Predictions of a model fitted to DFT for real and hypothetical materials (not first-principles results).

CoMg₁₄Ca (#6), (001) surface
functional: ML-r²SCAN
work function: 3.5 eV